Compound; Symmetry; Functional; Remark; Result
TiCr₂ deposited on F-terminated diamond (111); -; ML-r2SCAN with HSE06 band edges; this method failed a lab check; Φ_Bn 0.74 eV
ZnTa₃C₂; P6₃/mmc, #194; ML-r2SCAN, quasi-harmonic to first order; -; mean linear thermal expansion coefficient at room temperature from r2SCAN 6.4 ppm/°C
ferroelectric orthorhombic ZrO₂ (210)/MgAl₂Se₄ (0001) interface; -; ML-r2SCAN+rVV10 with HSE06 band edges; -; E_v(ZrO₂) - E_v(MgAl₂Se₄) -1.76 eV
Mg3WO6; R3; ML-DFT-HSE06; -; ε_∞ 3.72